Machine-learning estimates, not calculations

With estimated HSE06, we obtain for a pair made of B-site Ta and vanadium in an interstitial position in h-BN (remark: shallow levels aren't counted) a (1+/0) thermodynamic transition level below the conduction band edge of 2.51 eV.